* Cs2ZnF4 (Pnma), (010) surface, from the bulk band edges: ML-HSE06 valence band maximum below the vacuum level 8.48 eV
* CaLu2O4 (Fd-3m), (111) surface, from the bulk band edges: ML-r2SCAN valence band maximum below the vacuum level 3.11 eV
* Rb2Na4U2Cl9F3 (P21/c), (001) surface, from the bulk band edges: ML-r2SCAN+U+rVV10 valence band maximum below the vacuum level 3.48 eV
* Ba₂TaO₅ (Pnma), (010) surface, from the bulk band edges: ML-r2SCAN valence band maximum below the vacuum level 5.01 eV
* MnSiS₃ (P2₁/c), (110) surface, from the bulk band edges: ML-HSE06 valence band maximum below the vacuum level 6.86 eV
* RbCaBr₃ (rubidium calcium bromide) (Pnma), (001) surface, from the bulk band edges: ML-HSE06 valence band maximum below the vacuum level 7.78 eV
* Mg2RhTaO6 (P21/c), (10-1) surface, from the bulk band edges: ML-HSE06 valence band maximum below the vacuum level 6.45 eV
* RaNb₂Mo₄O₁₆ (C2/m), (100) surface, from the bulk band edges: ML-HSE06 valence band maximum below the vacuum level 6.16 eV